an ML model of a learned potential gives amorphous Se77Sb13Ga10 a density of 4.68 g/cm³.
ML-HSE06 gives C6H8BrN3O2 (Pmn21) a formation energy of -0.25 eV per atom.
ML-r2SCAN predicts that LuPS (Pnma) (calculated at 300 K) has an isotopically pure lattice thermal conductivity of 6.5 W/(m K).
ML-r2SCAN predicts that a neutral missing tantalum atom (v_Ta) in Ta5AlSb2 (I4/mcm) (Ta-rich conditions) has a formation energy of 0.90 eV.